Values estimated by a neural network for real and hypothetical materials:

Within ML-r2SCAN, Ra2VN3 (space group P4/nmm) is found to have a static dielectric constant of 27.0.
the monoclinic Ti6C5 (131) surface (space group C2/m) was studied in ML-r2SCAN, where its adsorption energy of NH3 by r2SCAN equals -1.37 eV.